Machine-learning estimates, not calculations

| Compound | Space group | System | Method | Remark | Result |
|---|---|---|---|---|---|
| β-Ga2O3 | - | one Be atom in an interstitial position immediately neighbouring the Ni_i defect | ML-predicted HSE06 | - | binding energy (positive if they attract) (Be_i(+2) + Ni_i(+1) → Be_i–Ni_i(+3)) -0.77 eV |
| bixbyite In2O3 | - | Mo occupying one In site paired with the C_i defect at nearest-neighbour distance | ML-predicted HSE06 | shallow levels aren't counted | (+5/+3) level measured from the valence band maximum 0.98 eV |
| wurtzite GaN | - | complex of substitutional Mg on the Ga sublattice and Sr at a Ga site | ML-estimated HSE06 | shallow levels aren't counted | transition level above valence band (+1/0) 0.12 eV |
| diamond cubic Si | Fd-3m | defect pair of interstitial vanadium and N on a lattice site | ML-estimated HSE06 | - | pair binding energy (positive if bound) for N(Si) (q = 0) + vanadium(i) (q = +1) → (N(Si)–vanadium(i)) (q = +1) 1.89 eV |
| 3C-SiC | - | 1NN complex of P occupying one C site with S at a site normally held by C | ML-HSE06 | shallow levels aren't counted | thermodynamic +2/+1 level above the valence band 2.02 eV |
| wurtzite ZnO | - | nearest-neighbour configuration of the Nb_Zn substitutional defect and the Ag_Zn substitutional defect | ML-HSE06 | shallow levels aren't counted | transition level above valence band (+1/0) 2.46 eV |
| Si2N2O | Cmc21 | O_N-Si_N pair | ML-predicted HSE06 | shallow levels aren't counted | energy of the +1/0 transition above the valence band top 1.87 eV |
| TiSi2 | Fddd | Mn_Si–V_Si complex, C54 | surrogate r2SCAN | - | energy barrier for diffusion (excluding formation) 1.23 eV |
| hexagonal BN | - | complex of one Ga atom in place of a host B atom and Ge substituting for B at nearest-neighbour separation | ML-predicted HSE06 | - | binding energy (positive if they attract) (Ga_B(0) + Ge_B(+1) → Ga_B–Ge_B(+1)) 0.03 eV |
| zinc-blende InP | - | phosphorus vacancy beside a Ga_P substitution | surrogate HSE06 | - | complex binding energy for total charge 0 0.76 eV |
| ZnTe | - | As_Te bound to a nearest-neighbour Te vacancy in the -1 charge state, zinc-blende | ML-r2SCAN | - | migration barrier 2.05 eV |
| bulk 2H-tungsten diselenide | - | vanadium interstitial migration, 2+ charge state | ML-predicted HSE06 | - | migration barrier 1.33 eV |
| alpha-quartz GeO2 | P3121 | phosphorus at an oxygen site beside a Mg_Ge substitution | surrogate HSE06 | - | binding energy of the complex formed via Mg_Ge(0) + P_O(+2) → Mg_Ge–P_O(+2) 5.95 eV |
| wurtzite AlN | P63mc | C on the N sublattice as a nearest neighbour of the Fe-on-Al substitution | ML-predicted HSE06 | - | binding energy (positive if they attract) (C_N(+4) + Fe_Al(0) → C_N–Fe_Al(+4)) 1.75 eV |
| zinc-blende SiGe | - | Cd at a site normally held by Ge directly beside a single B atom replacing Si, an ordered alloy | ML-predicted HSE06 | - | association energy for B_Si(-1) + Cd_Ge(0) → B_Si–Cd_Ge(-1) 0.32 eV |
| diamond | - | nearest-neighbor pair of ruthenium replacing a carbon atom and a palladium atom occupying a carbon site | ML-HSE06 | - | binding energy (positive if they attract) (Pd_C(-1) + Ru_C(-1) → Pd_C–Ru_C(-2)) 3.72 eV |
| cubic Y2O3 | Ia-3 | fluorine substituting for oxygen beside substitutional arsenic on the yttrium sublattice | ML-HSE06 | - | fixed-charge binding energy for As_Y(-2) + F_O(+1) → As_Y–F_O(-1) 1.25 eV |
| quartz (SiO2) | P3221 | Cu_i interstitial beside an extra, interstitial Cu atom | ML-estimated HSE06 | shallow levels aren't counted | (0/-2) level measured from the valence band maximum 7.12 eV |
| m-HfO2 | - | hafnium-site tin next to vanadium in an interstitial position | ML-predicted DFT-HSE06 | - | pairing energy (positive = bound) for (Sn_Hf-vanadium_i)•• from Sn_Hf× + vanadium_i•• 0.25 eV |
| NiSi | - | Zn_Si with a neighbouring V_Si, orthorhombic | estimated r2SCAN | - | long-range migration barrier 1.75 eV |
| SnO | P4/nmm | Fe atom at an interstitial site in charge state +2, tetragonal | estimated r2SCAN | - | migration energy 0.65 eV |
| crystalline InGaZnO4, with Ga and Zn ordered in rows | - | N on O's site next to Sr on In's site | ML-predicted HSE06 | - | fixed-charge binding energy (q = +3) 1.66 eV |
| ZnS | F-43m | interstitial Pd atom carrying total charge +1, zinc-blende | ML-estimated r2SCAN | - | energy barrier for diffusion (excluding formation) 0.33 eV |
| Ir | - | P_Ir bound to a nearest-neighbour Ir vacancy, fcc | ML-estimated r2SCAN | - | diffusion barrier 1.61 eV |
| hexagonal La2O3 | - | complex of rhenium replacing a lanthanum atom and a missing oxygen atom | ML-estimated HSE06 | shallow levels aren't counted | transition level above valence band (+4/+3) 2.91 eV |
| rutile TiO2 | - | Al_Ti-Sc_Ti pair | estimated HSE06 | - | binding energy of the +1 complex 0.6 eV |
| θ-Al2O3 | C2/m | nearest-neighbor pair of interstitial Co and a vacant O site | estimated HSE06 | shallow levels aren't counted | ε(+2/+1) referenced to the valence band edge 2.58 eV |
| BeO | - | S_O–V_O complex in charge state 0, wurtzite | ML-r2SCAN | - | migration barrier 5.15 eV |
| zinc-blende GaAs | - | Y on Ga's site next to a vacancy of Ga | ML-predicted HSE06 | shallow levels aren't counted | energy of the -2/-3 transition above the valence band top 0.72 eV |
| bulk 2H-WS2 | - | Y replacing a W atom beside Cl replacing a S atom | surrogate HSE06 | - | charge-neutral pair binding energy 2.12 eV |
| zinc-blende BAs | - | Sr on the B sublattice and substitutional Ga on the B site on neighbouring sites | ML-estimated HSE06 | - | charge-conserving binding energy for Ga_B(0) + Sr_B(-1) → Ga_B–Sr_B(-1) -0.08 eV |
| monoclinic ZrO2 | - | Y on Zr's site next to a vacancy of Zr | ML-estimated HSE06 | - | binding energy (attraction positive) for Y_Zr(-1) + v_Zr(0) → Y_Zr–v_Zr(-1) 0.34 eV |